Rough figures, taken from calculations and perturbed at random.

At the approximate HSE06 hybrid DFT level, the site-energy difference ΔE (AlAs interior − GaAs interior) for Al- or Ga-site Be at the AlAs-on-GaAs(001) interface (2D concentration of 1.56×10¹⁴ atoms per cm²) is about 0.39 eV.
If approximate HSE06 hybrid DFT is used for As- or P-site Sb at the In0.5Al0.5As-on-InP(001) interface (2D concentration of 1.43×10¹⁴ atoms per cm²), the resulting site-energy difference ΔE (In0.5Al0.5As interior − InP interior) is about 0.06 eV.
As for Mg substituting for Ge or Si at the interface of Ge grown on Si0.25Ge0.75(001) (2D concentration of 1.59×10¹⁴ atoms per cm²) (remark: the alloy is an ordered stand-in), the E(solute in Ge) − E(solute in Si0.25Ge0.75) with approximate HSE06 hybrid DFT comes out at about -0.24 eV.
Question: For carbon substituted for arsenic at the interface of AlAs grown on GaAs(001) (2D concentration of 1.56×10¹⁴ atoms per cm²), what is the site-energy difference ΔE (AlAs interior − GaAs interior) in approximate r2SCAN meta-GGA? Answer: about -0.42 eV.
The site-energy difference ΔE (In0.25Ga0.75As interior − GaAs interior) obtained with approximate r2SCAN meta-GGA for antimony substituted for arsenic at the interface of In0.25Ga0.75As grown on GaAs(001) (2D concentration of 1.56×10¹⁴ atoms per cm²) is about 0.08 eV.
This section concerns H_i at the GaP/Si(001) heterointerface (2D concentration of 1.69×10¹⁴ atoms per cm²), whose partition energy in GaP relative to Si in approximate HSE06 hybrid DFT is 0.2 eV.
The entry for Ga- or In-site Sc at the In0.5Ga0.5P-on-GaAs(001) interface (2D concentration of 1.56×10¹⁴ atoms per cm²) records the approximate HSE06 hybrid DFT site-energy difference ΔE (In0.5Ga0.5P interior − GaAs interior) as about -0.5 eV.
Modelling Bi substituting for Ge or Si at the interface of Ge grown on Si0.25Ge0.75(001) (2D concentration of 1.59×10¹⁴ atoms per cm²) (remark: the alloy is an ordered stand-in) with approximate r2SCAN meta-GGA, one finds that the E(solute in Ge) − E(solute in Si0.25Ge0.75) is about -0.13 eV.
In the case of the Si0.75Ge0.25/Si(001) heterojunction with Tl on an interfacial Ge or Si site (2D concentration of 1.69×10¹⁴ atoms per cm²) (remark: the alloy is an ordered stand-in), the partition energy in Si0.75Ge0.25 relative to Si from approximate HSE06 hybrid DFT is about -0.03 eV.
With exchange and correlation described by approximate r2SCAN meta-GGA, the site-energy difference ΔE (In0.5Al0.5P interior − In0.5Ga0.5P interior) for interstitial Cu at the In0.5Al0.5P/In0.5Ga0.5P(001) interface (2D concentration of 1.55×10¹⁴ atoms per cm²) is about -0.16 eV.
For reference, the approximate HSE06 hybrid DFT site-energy difference ΔE (In0.25Ga0.75As interior − GaAs interior) for Ga- or In-site Si at the In0.25Ga0.75As-on-GaAs(001) interface (2D concentration of 1.56×10¹⁴ atoms per cm²) is about -0.2 eV.
Note on the Si/Si0.75Ge0.25(001) heterostructure with N replacing an interfacial Ge or Si atom (2D concentration of 1.66×10¹⁴ atoms per cm²) (remark: another sort of site lies lower; the alloy is an ordered stand-in; a nearly equal site gives another shift): E(solute in Si) − E(solute in Si0.75Ge0.25) with approximate r2SCAN meta-GGA is 0.12 eV.
According to approximate r2SCAN meta-GGA, the E(solute in Si) − E(solute in Si0.75Ge0.25) for interstitial F at the Si/Si0.75Ge0.25(001) interface (2D concentration of 1.66×10¹⁴ atoms per cm²) (remark: the alloy is an ordered stand-in) equals 0.1 eV.
Approximate HSE06 hybrid DFT E(solute in Ge) − E(solute in Si0.25Ge0.75) for interstitial Cl at the Ge/Si0.25Ge0.75(001) interface (2D concentration of 1.59×10¹⁴ atoms per cm²) (remark: another sort of site lies lower; the alloy is an ordered stand-in): about 0.1 eV.
